{"formula": "Y2NbZn3Ni6B6", "sg": "P2/c", "xc": "ML-DFT-r2SCAN", "ħω_p,min [eV]": 2.1}
{"formula": "Pt2CuAu9", "sg": "P4/mmm", "xc": "ML-DFT-r2SCAN", "interband contribution to ε_2 at 1.5 eV": 15}
{"formula": "AgRhMo2O8", "sg": "P-3m1", "xc": "ML-r²SCAN shifted to the HSE06 gap", "real part of the refractive index at 589 nm with the electric field perpendicular to c": 2.3}
{"formula": "hcp Lu(0001)/orthorhombic YGe3(010) stack", "xc": "ML-r²SCAN+rVV10", "ΔΦ (film relative to the substrate) [eV]": -1.7}
{"formula": "ZnRuTa2O8", "sg": "C2/m", "xc": "ML-DFT-r2SCAN", "density of states effective mass of holes [m_e]": 7}
{"formula": "InAl3P4", "sg": "P-43m", "xc": "ML-DFT-r2SCAN", "vibrational zero-point energy [meV/atom]": 52}
{"formula": "SeS2Br2Cl4", "sg": "Cc", "xc": "ML-DFT-r2SCAN", "r2SCAN band gap without spin-orbit coupling [eV]": 2.1}
{"formula": "CuFeSeS", "sg": "P4/nmm", "xc": "ML-r²SCAN shifted to the HSE06 gap", "optical absorption coefficient for vertical transitions at a wavelength of 589 nm [per μm]": 26}